amorphous Sn84Zn16 oxide
functional: ML-r2SCAN
remark: a learned potential made the glass
static dielectric constant: 14.7

amorphous Ge73Te17Se10 (at.%)
functional: ML-r²SCAN+rVV10
remark: a learned potential made the glass
Young's modulus: 51.1 GPa

bilayer CaCl2 (space group 164)
functional: ML-r²SCAN+rVV10
remark: this method failed a lab check
work of separation: 0.194 J/m²

MgCrSi [P4/nmm]
functional: ML-PBEsol
shear modulus: 47.1 GPa

hexagonal Ti2InN(0001)/tetragonal Ag2BaGeS4(001)
functional: ML-r²SCAN+rVV10 with HSE06 band edges
remark: this method failed a lab check
electron barrier: 0.82 eV

amorphous Ge22Si23As26S29 (at.%)
functional: ML-r²SCAN with HSE06's shift
remark: a learned potential made the glass; this method failed a lab check
estimated Tauc gap: 1.11 eV

Cu2CdGeTe4 [I-42m], Mg on Cu's site
functional: ML-HSE06
remark: further charges may be stable
transition level above valence band (+1/0): 0.68 eV

BiZr2O2 [I4/mmm], (001) surface
functional: ML-r2SCAN
work function: 5.08 eV

amorphous (SnO2)0.726(Al2O3)0.117(MgO)0.156
functional: ML-r2SCAN
remark: a learned potential made the glass
static dielectric constant: 13.2

amorphous Al8As11Ge81
functional: an ML model of a learned potential
density: 4.76 g/cm³

GaSb(110) contacted by Nb3Pt
functional: ML-r²SCAN with HSE06 band edges
remark: this method failed a lab check
electron barrier: 0.33 eV

cubic CsBr(110)/tetragonal CuGaS2(101) heterojunction
functional: ML-r²SCAN+rVV10 with HSE06 band edges
valence offset (film less substrate): -1.83 eV

CdS(0001) contacted by ScPt
functional: ML-r2SCAN
interface energy: -0.73 J/m²

Ta3Al3C [Fd-3m]
functional: ML-r2SCAN
resistivity at 300 K: 83 μΩ cm

KTaSiS5 [P-1], tantalum self-interstitial
functional: ML-r²SCAN+rVV10 with HSE06 band edges
remark: further charges may be stable
transition level above valence band (+1/0): 1.57 eV

Cd3ZnTe4 [I-42m], copper at an interstitial site
functional: an ML model of the study of a defect (r²SCAN, against HSE06's band edges)
remark: further charges may be stable
defect's formation energy in mid-gap, under the growth that favours it: 1.01 eV